Learned estimates of DFT results for materials that may not exist (not simulated directly).

ML-r²SCAN gives ZrRe (100) (Pm-3m) a surface energy of 2.71 J/m2.
ML-r2SCAN+rVV10 with HSE06 band edges gives a substitutional S dopant in nitrogen (Cmce) (in the growth limit that most favours this defect) (remark: further charges may be stable) a formation energy with Fermi level in mid gap of 2.59 eV.
ML-r2SCAN+U predicts that LaMnCrO6 (P-31c) (remark: without LO-TO splitting) has a highest zone-center phonon of 723 cm-1.
an ML model of a learned potential gives Ga0.42Si0.11Te0.13Se0.34 glass a density of 4.52 g/cm³.